Output of a DFT surrogate for materials that may not exist

At the ML-r2SCAN level, monoclinic NbPdSb₄ in Cm shows a bulk modulus B of 95 GPa.
According to ML-r2SCAN, melt-quenched amorphous Si₀.₇₆B₀.₁₅Zr₀.₀₉O₁.₉₃ (remark: a learned potential made the glass) has a static k value of 4.39.
According to ML-r2SCAN with HSE06 band edges, Si(111) with a Ru₂B₃ overlayer, with segregated Zr (remark: this method failed a lab check) has an n-type barrier height of 0.43 eV.
According to ML-r2SCAN, cubic Fe₁₆Lu₆Ge₇ in Fm-3m has a predicted electronic band gap of 0.00 eV.
At the ML-PBEsol+U level, monoclinic Mo₂LiKO₄ in C2/m shows a high-frequency dielectric constant of 4.91.
According to ML-r2SCAN, SiGe(110) with a Mo₃Si overlayer has an interfacial energy of 1.42 J/m^2.
According to ML-optB86b-vdW, NiAsBi3 in R3m has an enthalpy of formation of 0.01 eV atom⁻¹.
At the ML-r2SCAN with HSE06 band edges level, Bi on P's site in Ga2Al2P2O9 in Pbam (remark: further charges may be stable) shows a trap level E_t − E_v (+/0) of 1.16 eV.
According to ML-r2SCAN, orthorhombic Co₆MoAl in Pmm2 has a plasma frequency of 2.75 eV.
At the ML-r2SCAN level, lanthanum dissolved at low concentration in hexagonal aluminium (Al) in P6₃/mmc shows an enthalpy of solution from the pure element of 0.24 eV.
According to ML-r2SCAN+U, monoclinic W₁₂VSc₁₁O₄₈ in P2/m (temperature: 300 K) has a k_L (no isotope scattering) of 8.1 W/(m·K).
At the ML-r2SCAN level, a hexagonal Y₃Yb₃Lu₂(10-10) slab in P6₃/mcm shows a surface formation energy of 0.91 J/m^2.
At the ML-PBEsol level, orthorhombic Y₄GaGe₃Te₁₂Au₄ in Cmcm shows a bulk modulus B of 51.5 GPa.
At the ML-HSE06 + spin-orbit coupling level, the junction between GaSb and In₀.₀₆₂₅Ga₀.₉₃₇₅As₀.₂₅Sb₀.₇₅, (110) orientation, at the in-plane lattice constant of InAs (remark: this method failed a lab check) shows an E_c(In₀.₀₆₂₅Ga₀.₉₃₇₅As₀.₂₅Sb₀.₇₅) - E_c(GaSb) of -0.40 eV.
At the ML-r2SCAN level, the (116) surface of Ba2Pt7ZnP3 in I-4m2 shows a work function Φ of 3.82 eV.
At the ML-r2SCAN with HSE06 band edges level, Ti on K's site in K3VO3S in P21/m (remark: further charges may be stable) shows a trap level E_t − E_v (+/0) of 3.22 eV.